These calculated values have been blurred a little, so none is exact.

In this work, the migration barrier in all three dimensions for Ti migration by the interstitial mechanism in LaAlO3 (R-3c, rhombohedral, charge +4) (remark: In r2SCAN a form with the displaced host atom further from the guest, or the host further rearranged, lies up to 0.3 eV below the lowest compact form) at the approximate HSE level is 2.4 eV.
The approximate HSE result for the migration barrier in all three dimensions of diffusion of calcium-site copper via calcium vacancies in fluorite-type CaF2 (doubly negative, unpaired electrons: 1) is about 1.39 eV.
Evaluating the migration barrier E_m in the [0 0 1] direction for vanadium migration by the interstitial mechanism in SnO2 (P42/mnm, rutile, charge +4, unpaired electrons: 1) with approximate HSE gives about 0.7 eV.
With exchange and correlation described by approximate r²SCAN, the migration barrier in all three dimensions for Li migration by the interstitial mechanism in Ge (Fd-3m, diamond-cubic, charge +1) is about 0.5 eV.
The entry for S migration by the interstitial mechanism in Y2O3 (Ia-3, bixbyite, charge -2) (remark: In r2SCAN a form with the displaced host atom further from the guest, or the host further rearranged, lies up to 1.1 eV below the lowest compact form) records the approximate HSE migration barrier in all three dimensions as about 1.73 eV.
